These calculated values have been blurred a little, so none is exact.

Note that the approximate r2SCAN (VASP, relaxed) change in electron barrier height (ΔΦB,n) for substitutional S on Si site 1 of plane 5, with 4 Si nearest neighbors, in sample 17 of an amorphous Ti₀.₅₀Si₀.₅₀ contact to Si is -0.78 eV.
This section concerns N on O's site next to Ti on In's site in bixbyite In2O3 (Ia-3), whose (2+/0) level relative to the valence band maximum in approximate r2SCAN meta-GGA is about 0.80 eV.
Entry for the (O(C) + S(C)) complex in 4H-silicon carbide: approximate HSE06 hybrid DFT (2+/+) level relative to the valence band maximum = 1.94 eV.
Question: For GaAs(110) on RhF₃(101̄4), what is the conduction band discontinuity ΔEc (positive if higher in GaAs) in approximate r2SCAN+rVV10 with HSE06 band edges? Answer: -0.74 eV.
Our approximate r2SCAN meta-GGA estimate of the energy on the As site in the first atomic layer of In₀.₂₅Ga₀.₇₅As relative to the main interface site for oxygen substituted for arsenic at the interface of In₀.₂₅Ga₀.₇₅As grown on GaAs(001) (1.56×10¹⁴ per cm²) is about 0.02 eV.
Applied to the (Sn(Hf) + Cuᵢ) complex in monoclinic hafnium oxide (No. 14), approximate r2SCAN meta-GGA gives the metastable (+/0) level relative to the valence band maximum as 3.32 eV.
Property: metastable (+/0) level relative to the valence band maximum; system: Zr on Hf's site next to interstitial O in HfO2 (Pca21); approximate r2SCAN meta-GGA value: about 0.4 eV.
